Estimates, from a fitted model

Each compound, then its ML-estimated atomic volume [Å³/atom]
As2Ba2F2OTi2 | 19.5
InO8VW2 | 13.5
Cl16CuS3SrW3 | 27
Na0.9Ag0.1Gd0.8Yb0.18Er0.02F4 | 13.2
CuH2N3O2Pb2 | 14.3
NaTlC4N4 | 19.9
Ga6W | 17.7
CaEu2IrO6 | 12.9
B5F21Ho2 | 13.2
CaMn2Pt3O6 | 11.8
HfO15PbS3Zn3 | 12.7
K3Sr3P4H2O17 | 13.5
Li5O2SZn | 11.3
F4Se3Tb4 (space group Amm2, orthorhombic) | 18.6
Cs2MnSi3Se8 (space group P212121) | 30